formula & symmetry & theory & remark & result \\
\hline
Al3Sn on amorphous HfSiO4 with 2 O/nm² between them & - & ML-DFT (r2SCAN) & a learned potential made the glass; this method failed a lab check & effective workfunction Φ_eff 4.04 eV \\
PtTe2 monolayer on a Co(0001) electrode & - & ML-r2SCAN+rVV10 with HSE06 band edges & this method failed a lab check & barrier height Φ_Bn 0.92 eV \\
RbTm(SeO4)2 & C2/m & ML-DFT (r2SCAN) & - & average electron effective mass 0.65 m_e \\
BAsS4 & P222 & ML-r2SCAN+rVV10 & - & heat of formation -0.23 eV per atom \\